Output of a DFT surrogate for materials that may not exist (not simulated directly):

| compound | symmetry | functional | result |
|---|---|---|---|
| LiBO2 | I-42d | ML-HSE06 hybrid DFT | optical dielectric constant 2.76 |
| ThCdCsPSe2 | Cmcm | ML-HSE06 hybrid DFT | optical dielectric constant 5.86 |
| GaCaNa2Cs3Se5 | Cc | ML-HSE06 hybrid DFT | optical dielectric constant 3.87 |
| Fe5Ga15Ti8Na4O48 | I-4m2 | ML-r2SCANh | optical dielectric constant 4.23 |
| LiSb3O8 | P2_1/m | ML-r2SCAN meta-GGA | high-frequency dielectric constant ε∞ (r2SCAN) 3.93 |
| Mg3TeSe2 | Cc | ML-r2SCAN meta-GGA | optical dielectric constant 4.56 |
| V4Ag4W4Se3O21 | Pnma | ML-r2SCAN meta-GGA | high-frequency dielectric constant ε∞ (r2SCAN) 5.30 |
| Si16BC14N | P-42m | ML-r2SCAN meta-GGA | high-frequency dielectric constant ε∞ (r2SCAN) 6.73 |
| C5H11NO2S | C2/c | ML-HSE06 hybrid DFT | optical dielectric constant 2.51 |
| Pa2Ra2NF11 | Pmna | ML-HSE06 hybrid DFT | optical dielectric constant 2.65 |
| Sr3ZnPdO6 | R-3c | ML-r2SCAN meta-GGA | optical dielectric constant 4.69 |
| Mg2VO4 | I41/amd | ML-HSE06, on the structure from r2SCAN+U | optical dielectric constant 3.55 |
| GeSi2P4 | C2 | ML-HSE06 hybrid DFT | optical dielectric constant 10.8 |
| Ti4H20MnV2O10Te2 | P-1 | ML-HSE06 hybrid DFT | optical dielectric constant 4.13 |
| Sr2MnWO6 (strontium manganese tungsten oxide) | P2_1/c | ML-HSE06 hybrid DFT | optical dielectric constant 4.27 |
| Be3Li5RbTe3S3 | P31m | ML-r2SCAN meta-GGA | optical dielectric constant 4.78 |